A fitted model's guesses for known or invented materials (not calculations).

ruthenium containing dissolved palladium at 800 kelvin by ML-DFT (r2SCAN) => Gibbs energy of GB segregation -0.38 eV